I4/mcm KN3(100) on P-3m1 PdS2(0001); ML-r2SCAN+rVV10 with HSE06 band edges; valence-band offset (film minus the substrate) -0.62 eV